However they are worded, all statements below give machine-learned estimates of the named method's results, not calculations or measurements. Some random noise has been added.

Method: ML-predicted HSE06; property: defect-pair binding energy; structure: a complex of a single Pd adatom and an extra Fe atom on the monolayer at nearest-neighbour separation in monolayer MoSe2 (remark: all defects neutral); value: 1.5 eV.
Next is one Sb atom in place of a host O atom directly beside a single Cl interstitial in LaAlO3 (R-3c), where ML-predicted HSE06 puts the binding energy (neutral pair relative to its separate neutral parts, positive if bound) at about 1.4 eV.
With ML-predicted HSE06, the defect-defect binding energy for a pair of adjacent defects in monolayer WSe2 comprising Cr on the W sublattice and P on the W sublattice (remark: all defects neutral) is 0.7 eV.
The pair binding energy (neutral charge states, negative if unbound) for one Br atom in place of a host S atom next to one W atom in an interstitial position in MoS2 (P63/mmc), according to ML-predicted HSE06, is about 0.1 eV.
According to ML-predicted HSE06, the neutral complex binding energy for one Bi atom in place of a host S atom as a nearest neighbour of an interstitial Cr atom in ZnS equals about 3.46 eV.
System: As at a site normally held by Te next to the Mo interstitial in zinc-blende ZnTe; functional: ML-predicted HSE06; defect-pair binding energy (all species neutral, positive for attraction): 1.8 eV.
With the ML-predicted HSE06 functional, the pair dissociation energy (energy needed to split the neutral pair into isolated neutral defects) for GaSb containing F substituting for Sb and the Cr_i defect as nearest neighbours works out to 1.97 eV.
For a pair of adjacent defects in zinc-blende GaP comprising the Ti-on-Ga substitution and a single Pd atom replacing Ga, ML-predicted HSE06 gives the neutral binding energy (referenced to the two isolated neutral defects, positive if pairing is favoured) as about 0.94 eV.
Our ML-predicted HSE06 estimate of the neutral-state binding energy for ZrO2 (P21/c) containing Co on the Zr sublattice and the Al interstitial as nearest neighbours is 6.9 eV.
For a system consisting of bulk 2H-WS2 with Ti at an interstitial site sitting right next to the H-on-S substitution, the ML-predicted HSE06 defect binding energy (pair and separate parts all uncharged, positive means bound) is about 1.89 eV.
For a system consisting of an interstitial Sc atom as a nearest neighbour of N substituting for O in SnO (P4/nmm), the ML-predicted HSE06 binding energy (cost of moving the two defects far apart, all species neutral) is 1.1 eV.
In the ML-predicted HSE06 description of the Be monovacancy in BeO after capturing an extra Pd atom between lattice sites (remark: all defects neutral), the defect-pair binding energy is 11.0 eV.
Using ML-predicted HSE06, we find that the defect-defect binding energy for the Te_O substitutional defect as a nearest neighbour of the F_O substitutional defect in Ga2O3 (C2/m) (remark: all defects neutral) is about -0.7 eV.
For reference, the ML-predicted HSE06 neutral complex binding energy for a defect pair in wurtzite GaN with substitutional Ta on the Ga site next to the Ga monovacancy is 3.6 eV.
